These calculated values have been blurred a little, so none is exact.

[approximate HSE] The Ec − ε(+2/+1) for a La_Hf center in HfO₂ (Pca2₁, orthorhombic) (remark: the host may rearrange around La_Hf(+1); the host may rearrange around La_Hf(+2)) is 5.6 eV.
For interstitial La (Laᵢ) diffusion in LiO₃Ta (R3c, rhombohedral, rhombohedral, q = +3), the migration energy in the (0 0 1) plane at the approximate r²SCAN level of theory is about 5.17 eV.
The approximate r²SCAN value of the ε(+1/0) − Ev for the (N_O–Fᵢ) defect complex in alpha-quartz O₂Si (remark: N_O–F_i can rearrange into a lower defect) is about 0.77 eV.
The table lists the approximate HSE ε(−1/−2) − Ev for Ga on Si's site next to Ga on Si's site in alpha-quartz SiO2 (P3221) as about 2.97 eV.
Evaluating the work per unit area to separate the interface into two free surfaces for CrB(010) on AcBr₃(101̄1) (remark: this method failed a lab check: work of separation) with approximate r²SCAN+rVV10 gives about 0.37 J/m2.
The per-defect segregation energy for the W Σ17(530) grain boundary (structure II) co-doped with interstitial B (site 1) and interstitial C (site 2), according to approximate r²SCAN (Ansatz, relaxing), is -3.7 eV.
Method: approximate r²SCAN; property: ε(+1/0) − Ev; structure: the (C_Ge–P_Ge) defect complex in diamond-cubic Ge (Fd3̄m, cubic); value: 0.20 eV.
Approximate HSE predicts the E_bind (F_O⁺¹ + N_O⁺¹ → (F_O–N_O)⁺², positive if bound) for the (F_O–N_O) defect complex in zircon-type O₄SiZr to be about -0.63 eV.
